Estimates from a network trained on simulations for real and hypothetical materials (not simulated directly):

Cs$_{4}$NbSn$_{2}$AsS$_{11}$ (P3m1, no. 156) was studied in ML-r2SCAN+rVV10, where its mean electron effective mass equals 0.81 electron masses.

The (21-31) surface of Mg2Cr3VS8 (R-3m) was studied in ML-DFT-r2SCAN, where its surface energy equals 0.86 J/m².

Within ML-HSE06 + SOC, GaAs0.6875Sb0.3125/In0.875Al0.125P on Zn0.25Cd0.75Se(001) (remark: this method failed a lab check) is found to have an electron barrier from the first layer into the second of 0.20 eV.

Within ML-DFT-HSE06, a vacant scandium site in CaSc$_{2}$ZrO$_{6}$ (R3, no. 146) (remark: further charges may be stable) is found to have a transition level above valence band (+1/0) of 1.26 eV.

Within ML-RPBE, the (11$\bar{2}$2) ZrPd$_{2}$ surface (P6$_{2}$22, no. 180) is found to have an adsorption energy of N by RPBE of -1.06 eV.

Within ML-r2SCAN with HSE06 band edges, a beryllium-for-boron substitution in Sr$_{3}$(BO$_{3}$)P (P6$_{3}$/mmc, no. 194) (remark: further charges may be stable) is found to have a transition level above valence band (0/-1) of 0.35 eV.

The (103) surface of Zr2TiAl3 (P4/mmm) was studied in an ML model of the study of adsorption in HSE06+D4 (starting from r2SCAN's structures), where its adsorption energy of H by HSE06+D4 equals -1.26 eV.

Within an ML model of a learned potential, a-Ga$_{22}$Si$_{6}$S$_{72}$ (at.%) is found to have a density of 2.49 g/cm³.

Na$_{2}$(BH$_{4}$)Br (I4$_{1}$/a, no. 88) was studied in ML-DFT-HSE06, where its estimated band gap equals 6.83 eV.

Within ML-r2SCAN+rVV10 with HSE06 band edges, monolayer WSSe (S side down) on Nb2CS2 (remark: this method failed a lab check) is found to have an electron barrier of 1.51 eV.

CsRh5S8 (C2/m) was studied in ML-DFT-r2SCAN, where its estimated band gap equals 0.64 eV.

Sr solute in Ag at 550 K was studied in ML-DFT-r2SCAN, where its free energy of segregation to grain boundaries equals -0.92 eV.

Within ML-DFT-r2SCAN, amorphous HfSiO$_{4}$ with a NiW overlayer (remark: a learned potential made the glass; this method failed a lab check) is found to have an effective work function of 4.42 eV.

Within ML-DFT-r2SCAN, a-Si$_{0.8}$Sr$_{0.2}$O$_{0.9}$N$_{0.6}$ (remark: a learned potential made the glass) is found to have an estimated gap with tail states of 3.34 eV.

Within ML-DFT-r2SCAN, the amorphous SiO$_{2}$/HfO$_{2}$ interface with 10.9×10¹⁴ cations per cm² (50% Dy, 50% In) added as an oxide layer (remark: a learned potential made the glass; this method failed a lab check; the HfO2 is largely crystalline) is found to have a threshold shift of -0.249 V.

Within ML-r2SCAN and HSE06, Na$_{2}$IrO$_{6}$ (P4$_{2}$/mnm, no. 136) is found to have a static dielectric constant of 9.1.

Within an ML model of the study of adsorption in HSE06+D4 (starting from r2SCAN's structures), the (100) CaAuInGa surface (Cmc2$_{1}$, no. 36) is found to have an adsorption energy of Cl by HSE06+D4 of -2.29 eV.

Within ML-r2SCAN+rVV10 with HSE06 band edges, R-3m MgCN2(01-12) on P3121 GaPO4(0001) is found to have a valence offset (film less substrate) of 2.17 eV.

Rb$_{5}$Bi$_{4}$RhSe$_{2}$O$_{8}$ (R$\bar{3}$m, no. 166) was studied in ML-r2SCAN+rVV10, where its formation energy equals -1.33 eV per atom.

K$_{3}$PaGe$_{2}$Te$_{6}$ (C2/m, no. 12) was studied in ML-r2SCAN+rVV10, where its mean electron effective mass equals 21.1 electron masses.

Within ML-r2SCAN+rVV10 with HSE06 band edges, RuAl$_{2}$ (001) grown on MgGeAs$_{2}$ (001) is found to have a valence offset (film less substrate) of 0.79 eV.

Within ML-r2SCAN and HSE06, SrTb$_{3}$Y$_{5}$Ge$_{4}$O$_{21}$ (P$\bar{4}$, no. 81) is found to have an electronic permittivity of 3.67.

Ga2Co24Ru3Pt2 (C222) was studied in ML-DFT-r2SCAN, where its estimated band gap equals 0.00 eV.

Within ML-DFT-r2SCAN, amorphous Nb50Ta46Ge4 oxide (remark: a learned potential made the glass) is found to have a static dielectric constant of 20.6.